Surrogate-model predictions

ML-predicted r2SCAN+rVV10 gives Ta2C(10-10) on PaN(111) an interface separation energy of 5.03 J/m^2.
ML-predicted r2SCAN+rVV10 gives a film of Cd(0001) on diamond-type C(111) (remark: this method failed its lab check) a work of interfacial separation per unit area of 0.58 J/m^2.
ML-predicted r2SCAN+rVV10 predicts that PtCoO2(0001) on Pd7Se2(100) has an interface separation energy of 4.01 J/m^2.
ML-predicted r2SCAN+rVV10 gives Al(110) on Zr(0001) an interface separation energy of 3.39 J/m^2.
ML-predicted r2SCAN+rVV10 predicts that NiB(111) on LaCu2(0001) has an interface separation energy of 2.86 J/m^2.
ML-predicted r2SCAN+rVV10 predicts that FePt(001) on WS2(0001) (remark: this method failed a lab check: work of separation) has an interface separation energy of 1.61 J/m^2.
ML-predicted r2SCAN+rVV10 predicts that Pm-3n Cr3Si(110) on R-3m Sb(0001) has an interface separation energy of 3.26 J/m^2.
ML-predicted r2SCAN+rVV10 predicts that a film of Al(111) on V-terminated V3Si(111) (remark: this method has passed no lab check, and failed one on pairs that react) has a work of interfacial separation per unit area of 3.42 J/m^2.